Rb7Ce2Cl13 (room temperature) — ML-estimated C44: 7.7 GPa

Cr0.99Au0.01 (room temperature) — ML-estimated C44: 120 GPa

Ti0.83Zr4.17Sn3 (room temperature) — ML-estimated C44: 59 GPa